{"formula": "K₃Nb₂VO₉", "sg": "C2/m, monoclinic", "xc": "ML-HSE", "ΔE_f [eV/atom]": -2.50}
{"formula": "SrSn2S4", "sg": "Pnma", "xc": "ML-r²SCAN+rVV10", "ΔE_f [eV/atom]": -1.05}